ML estimates for materials that may not exist.

## BaSO4 (Pnma)
ML-GW (G₀W₀@r2SCAN) results
predicted energy band gap: 9.82 eV

## amorphous Al0.54Mg0.22Zr0.18Si0.06Ox
ML-r2SCAN+rVV10 results
remark: a learned potential made the glass
formation energy relative to the pure elements: -3.24 eV per atom